Estimates, from a fitted model

# ML-estimated out-of-plane lattice constant [Å]; ML-estimated volume modulus [GPa]; ML-estimated formation enthalpy [eV per atom]; ML-estimated highest optical phonon frequency [cm-1]; ML-estimated volume per atom [Å³]
HNb3O10Sr2 (P4/mmm): 11.0, 110, -2.93, 1400, 13.11
CdDy2HfO6 (R-3): 12.0, 150, -3.35, 670, 13.56
Ba2F2OSb2Ti2 (I4/mmm): 21.4, 62, -2.42, 470, 21.5
RbSi2BO6 (I41/acd): 13.1, 72, -2.95, 1300, 12.97
CuF6Si (R-3): 12.3, 27, -2.85, 790, 11.58
BrH8N4P (P4/nbm): 5.4, 17, -0.36, 3600, 10.88
BaIn2O5Rh (P4/mbm): 7.6, 130, -1.92, 680, 13.62
C8Re3Ti5 (P4/mbm): 5.5, 310, -0.60, 700, 10.22
SiTeS (P-3m1): 6.7, 15, -0.48, 570, 29.2
Bi2BrS4Sm (P4/mmm): 13.4, 45, -1.07, 290, 25.0
As2BaBe2 (P-3m1): 9.0, 62, -0.74, 510, 20.2
CoCsP (P4/nmm): 9.8, 23, -0.51, 430, 28.2
Nb2P0.77S0.23C (P63/mmc): 12.6, 220, -0.89, 630, 13.45
AsBCaO5 (P3121): 6.7, 100, -2.50, 1100, 11.43
Ti5.022Al0.376Si2.592Nb0.01 (P63/mcm): 5.4, 140, -0.74, 450, 15.62
Bi2.92Pb0.02Te1.01Se1.73S0.3008O0.0192 (P-3m1): 26.8, 42, -0.28, 200, 30.4
Cu9Mg3Sb7Sr2 (P-6): 5.5, 66, -0.37, 240, 20.2
N2W3 (R-3m): 16.9, 390, -0.24, 570, 11.20
Ni2MnIn0.64Fe0.36 (I4/mmm): 5.6, 130, -0.19, 260, 13.33
AgGeLa3S7 (P63): 5.9, 64, -1.75, 420, 22.9
Ni2GaSbO6 (R3): 14.0, 190, -1.66, 720, 10.30
CuFeSb0.95P0.05 (P4/nmm): 6.7, 100, -0.05, 270, 15.72
Ge2Rh3Tb (P6/mmm): 4.11, 170, -0.86, 300, 16.51
BGe2O6Rb (I41/acd): 11.8, 80, -2.22, 1200, 13.36
AsCeOS2 (P4/nmm): 11.6, 66, -1.85, 540, 20.3
Ba2CuGe12 (P4/nbm): 7.8, 55, -0.25, 260, 23.1
CuErSb2 (P4/nmm): 9.2, 75, -0.66, 180, 22.1
AgBaFS (P4/nmm): 8.9, 56, -2.24, 290, 21.0
ZrPtF6 (R-3): 14.2, 11, -2.84, 640, 15.25
NNa2O (P63/mmc): 8.7, 29, -0.93, 1300, 14.47
YbZnGe (P63mc): 6.9, 67, -0.63, 220, 20.2
AgCdCO3F (P-6c2): 8.2, 72, -1.40, 1500, 13.10